Q: What does ML-r2SCAN give for the titanium platinum oxide Ti3PtO in Cmcm, #63?
A: The plasma frequency is 3.1 eV.

Q: What does ML-r2SCAN give for TbMoO4H in C2/m (at 300 K)?
A: The lattice thermal conductivity κ_pure of isotopically pure material is 4 W/(m K).

Q: What does an ML model of the study of a defect (r²SCAN, against HSE06's band edges) give for Mo on As's site in Ga7AlAs8 in F-43m (remark: further charges may be stable)?
A: The energy of formation of the defect with the Fermi energy at the gap centre, in the growth limit that favours it is 3.0 eV.

Task: estimate the ML-r²SCAN+rVV10 result for melt-quenched amorphous La2O3–TiO2–BaO–ZrO2 (25 mol% La2O3, 47.5 mol% TiO2, 17.5 mol% BaO, 10 mol% ZrO2) (remark: a learned potential made the glass).
Answer: modulus of elasticity 81 GPa

Task: estimate the ML-r2SCAN result for the (110) surface of CaB4O7 in Pmn21 (from the bulk band edges).
Answer: ionization potential (IP) 7.1 eV

Task: estimate the ML-r²SCAN+U result for Co1 La1 O6 Se1 in P-6, #174.
Answer: heat of formation -1.8 eV atom⁻¹

Task: estimate the ML-r2SCAN result for Ag1 S7 Si1 Tb3 in P6_3, #173.
Answer: heat of formation -1.8 eV atom⁻¹

Task: estimate the ML-r2SCAN result for the platinum thorium sulfide Pt2ThS4 in I4_1/a, #88.
Answer: ion-clamped dielectric constant 11

Task: estimate the ML-r²SCAN+rVV10 result for melt-quenched amorphous SiO2–GeO2–Ta2O5 (63.2 mol% SiO2, 33.2 mol% GeO2, 3.6 mol% Ta2O5) (remark: a learned potential made the glass).
Answer: energy of formation ΔEf -2.6 eV atom⁻¹

Q: What does an ML model of a dielectric-dependent hybrid + spin-orbit coupling give for the interface of BaSnO3 with SrZrO3 (substrate: Sr0.5Pb0.5HfO3(001)) (remark: this method failed a lab check)?
A: The band offset CBM(SrZrO3) − CBM(BaSnO3) is 2.8 eV.

Task: estimate the ML-r²SCAN+rVV10 result for melt-quenched amorphous In7Ge5Sb76Te12 (at.%) (remark: a learned potential made the glass).
Answer: energy of formation ΔEf 0.1 eV atom⁻¹

Q: What does ML-r²SCAN with HSE06 band edges give for F on O's site in Sc2OSe2 in Fmmm (remark: further charges may be stable)?
A: The E(0/+1) - E_VBM is 1.8 eV.

Q: What does ML-r²SCAN+rVV10 give for BaLi2SnS4 in I222?
A: The directionally averaged lattice thermal conductivity κl at 300 K for a monoisotopic composition (Peierls–Boltzmann equation, r2SCAN) is 1.9 W/(m K).

Q: What does ML-r²SCAN+rVV10 give for the (105) facet of barium vanadium oxide Ba3V2O7 in I4/mmm, #139?
A: The workfunction is 2.8 eV.

Task: estimate the ML-r2SCAN result for Hf5Mg3Al2N9 in R-3m.
Answer: estimated band gap 0.0 eV

Task: estimate the ML-r²SCAN+rVV10 result for intermetallic CsKYBi(110) surface in Pbcm, #57.
Answer: workfunction 2.0 eV

Task: estimate the ML-HSE06 result for SrH(OH) in C2.
Answer: ion-clamped dielectric constant 2.9

Task: estimate the ML-r2SCAN result for a-SiO2 covered by Pd3V (remark: a learned potential made the glass).
Answer: rigid work of separation 0.5 J/m2

Q: What does ML-r²SCAN+rVV10 give for the As(01-12)/Bi2Te3 monolayer contact?
A: The unrelaxed W_sep is 0.3 J/m2.

Q: What does ML-r²SCAN with HSE06 band edges give for the β-Ga2O3(100)/ScB12 interface (remark: this method failed a lab check)?
A: The n-type barrier height is 0.1 eV.

Task: estimate the ML-GW (G0W0 from r²SCAN) result for VO(SeO4) in P4/n.
Answer: estimated band gap 3.1 eV

Task: estimate the ML-r2SCAN result for Li3Zn2Ga3S8 in P-4.
Answer: bulk elastic modulus 54 GPa

Q: What does ML-r2SCAN give for melt-quenched amorphous ZrO2–WO3–HfO2 (68 mol% ZrO2, 23 mol% WO3, 9 mol% HfO2) (remark: a learned potential made the glass)?
A: The static dielectric constant is 20.

Q: What does an ML model of a learned potential give for melt-quenched amorphous Si0.64Mg0.36O1.28N0.24?
A: The ρ_mass is 2.6 g cm⁻³.

Q: What does an ML model of the study of adsorption in HSE06 (starting from r²SCAN's structures) give for wurtzite TlAs(0001) surface?
A: The ΔE_H* (HSE06) is 0.2 eV.

Q: What does ML-r²SCAN with HSE06 band edges give for the CdS(10-10)/BeCo interface (remark: this method failed a lab check)?
A: The n-type barrier height is 0.1 eV.

Q: What does an ML model of the study of adsorption in HSE06 (starting from r²SCAN's structures) give for the (01-12) facet of cobalt copper silicide CoCuSi4 in R-3m, #166?
A: The ΔE_H* (HSE06) is -0.4 eV.

Task: estimate the ML-r²SCAN+rVV10 result for C34H35N3O2 in P1.
Answer: estimated band gap 3.1 eV

Q: What does ML-r²SCAN+rVV10 with HSE06 band edges give for an As-on-Cs antisite (AsCs) in As1 Cs4 K2 Sb1 in P-6m2, #187 (remark: further charges may be stable)?
A: The E(0/+1) - E_VBM is 0.3 eV.

Q: What does ML-r2SCAN give for intermetallic CaIrZn4 in Pmma, #51?
A: The electrical resistivity at 300 K is 30 uOhm cm.

Q: What does ML-r²SCAN+rVV10 with HSE06 band edges give for TlI(111)/cubic GeTe(110)?
A: The band offset VBM(TlI) − VBM(GeTe) is -1.3 eV.

Q: What does ML-r2SCAN give for the zirconium tantalum chromium nitride ZrTa2Cr3N3 in P4mm, #99?
A: The estimated band gap is 0.0 eV.